| compound | theory | valence offset (film less substrate) [eV] |
|---|---|---|
| Fm-3m CdF2(111) on Fd-3m Y2Ti2O7(110) | ML-r2SCAN+rVV10 with HSE06 band edges | -1.97 |
| ZnO(0001)A/Tl$_{2}$O(0001) | ML-r2SCAN+rVV10 with HSE06 band edges | -1.41 |
| InAs(110)/NaI(100) | ML-r2SCAN+rVV10 with HSE06 band edges | 1.52 |
| F-43m BeS(110) on P63/mmc BN(0001) | ML-r2SCAN+rVV10 with HSE06 band edges | -0.35 |
| BaO(100)/ZnO(11$\bar{2}$0) | ML-r2SCAN+rVV10 with HSE06 band edges | 0.15 |
| KH(100)/hexagonal CdSe(10$\bar{1}$0) | ML-r2SCAN+rVV10 with HSE06 band edges | -0.91 |
| ZnTe(111)B/cubic HfO$_{2}$(111), coincidence cell 2 | ML-r2SCAN+rVV10 with HSE06 band edges | 3.22 |
| Fm-3m SrCl2(110) on P21/c LaTaO4(100) | ML-r2SCAN+rVV10 with HSE06 band edges | -0.08 |
| Fm-3m ZrO2(110) on R-3m Bi2GeTe4(0001) | ML-r2SCAN+rVV10 with HSE06 band edges | -1.53 |
| InP(110)/Cu$_{3}$PSe$_{4}$(010) | ML-r2SCAN+rVV10 with HSE06 band edges | -0.33 |
| P(010)/cubic Ga(100) | ML-r2SCAN+rVV10 with HSE06 band edges | 0.27 |
| LiBr(100)/CaCrO$_{4}$(100) | ML-r2SCAN+rVV10 with HSE06 band edges | 1.70 |
| K$_{3}$OI(100)/cubic HfO$_{2}$(111) | ML-r2SCAN+rVV10 with HSE06 band edges | 1.99 |
| rhombohedral InSe(0001)/WSe$_{2}$(0001) | ML-r2SCAN+rVV10 with HSE06 band edges | -0.54 |
| NiFe$_{2}$O$_{4}$(100) [spinel (110)]/BeSe(110) | ML-r2SCAN+rVV10 with HSE06 band edges | -0.92 |
| cubic BN(110)/SrP(10$\bar{1}$0) | ML-r2SCAN+rVV10 with HSE06 band edges | -3.03 |